Surrogate-model predictions

The vacancy-Ca pair (V_Zr–Ca_Zr) in monoclinic ZrO2 in P21/c, No. 14 was studied in ML-HSE06 (remark: shallow levels aren't counted), where its transition level above valence band (-2/-4) equals 2.21 eV.

The C-Be pair (C_O–Be_Hf) in monoclinic HfO2 in P21/c, No. 14 was studied in surrogate HSE06 (remark: shallow levels aren't counted), where its transition level above valence band (0/-4) equals 4 eV.

The O-Ga pair (O_i–Ga_i) in GaN was studied in ML-estimated HSE06 (remark: shallow levels aren't counted), where its transition level above valence band (+1/-1) equals 2.99 eV.

The O-Mg pair (O_i–Mg_Hf) in monoclinic ordered Hf0.5Zr0.5O2 in Pc, No. 7 (an ordered alloy) was studied in ML-estimated HSE06 (remark: shallow levels aren't counted), where its transition level above valence band (+1/0) equals 0.84 eV.

The Ta-Sn pair (Ta_La–Sn_La) in hexagonal La2O3 in P-3m1, No. 164 was studied in surrogate HSE06 (remark: shallow levels aren't counted), where its transition level above valence band (-1/-3) equals 4.75 eV.

The Mg-Ba pair (Mg_i–Ba_Mg) in MgO was studied in surrogate HSE06 (remark: shallow levels aren't counted), where its transition level above valence band (+1/0) equals 5.71 eV.

Within ML-estimated HSE06, the Cr-vacancy pair (Cr_i–V_O) in alpha-quartz SiO2 (remark: shallow levels aren't counted) is found to have a transition level above valence band (+1/0) of 4.58 eV.

Within estimated HSE06, the C-vacancy pair (C_i–V_Al) in alpha-Al2O3 (remark: shallow levels aren't counted) is found to have a transition level above valence band (-2/-3) of 5.77 eV.

Within ML-predicted HSE06, the Zr-P pair (Zr_Ga–P_Ga) in monoclinic InGaZnO4 in P2/m, No. 10 (an ordered alloy) (remark: shallow levels aren't counted) is found to have a transition level above valence band (+3/+1) of 2.52 eV.

Within estimated HSE06, Au on Si's site next to interstitial vanadium (V, which isn't a vacancy) in 4H-SiC in P63mc (remark: shallow levels aren't counted) is found to have a transition level above valence band (+1/0) of 1.13 eV.

The Cl-Ru pair (Cl_i–Ru_C) in cubic diamond (C) was studied in ML-estimated HSE06 (remark: shallow levels aren't counted), where its transition level above valence band (-1/-2) equals 5.19 eV.

Within ML-HSE06, the Sn-Si pair (Sn_Al–Si_Al) in AlN (remark: shallow levels aren't counted) is found to have a transition level above valence band (+2/0) of 3.87 eV.

The vanadium interstitial paired with Ca replacing Ge in quartz-type GeO2 was studied in ML-predicted HSE06 (remark: shallow levels aren't counted), where its transition level above valence band (+2/+1) equals 0.78 eV.

Within estimated HSE06, the Zr-Re pair (Zr_B–Re_B) in h-BN (remark: shallow levels aren't counted) is found to have a transition level above valence band (+2/+1) of 2.12 eV.

Within ML-predicted HSE06, the Nb-Ga pair (Nb_Si–Ga_O) in tetragonal HfSiO4 in I41/amd, No. 141 (remark: shallow levels aren't counted) is found to have a transition level above valence band (0/-1) of 4.68 eV.

The Mn-K pair (Mn_i–K_i) in bixbyite In2O3 in Ia-3, No. 206 was studied in ML-predicted HSE06 (remark: shallow levels aren't counted), where its transition level above valence band (+2/+1) equals 2.21 eV.